ML estimates for real and hypothetical materials (not calculations).

[ML-HSE06 hybrid DFT] SrCaSiSe4(010) (space group P2_1/m), from the bulk band edges: ionisation energy = 6.24 eV
[ML-HSE06 hybrid DFT] GaBPd2O7 (space group P2_1): high-frequency dielectric constant = 6.98